Formula; Theory; Remark; n-SBH [eV]
1L-SnS supported on As (0001); ML-r2SCAN+rVV10 with HSE06 band edges; this method failed a lab check; 1.24
1L-InSe supported on Pb (111); ML-r2SCAN+rVV10 with HSE06 band edges; this method failed a lab check; 0.09
1L-GeSe supported on Pt (110); ML-r2SCAN+rVV10 with HSE06 band edges; this method failed a lab check; 0.90
monolayer Bi2Te3 on Ti(10-11); ML-r2SCAN+rVV10 with HSE06 band edges; this method failed a lab check; -0.61